Surrogate-model predictions

ML-r2SCAN+rVV10 run on Mo₃Si(110) covered by Pd(111) finished: work of separation per unit area = 4.6 J/m2
ML-r2SCAN+rVV10 run on PbSe(100) covered by Cu(111) (remark: this method failed a lab check: work of separation) finished: work of separation per unit area = 1.34 J/m2
ML-r2SCAN+rVV10 run on P42/n Nb3Si(110) on P63/mmc V2AlC(0001) finished: work of separation per unit area = 5.13 J/m2
ML-r2SCAN+rVV10 run on HfB₂(0001) covered by SrAg₅(0001) finished: work of separation per unit area = 3.68 J/m2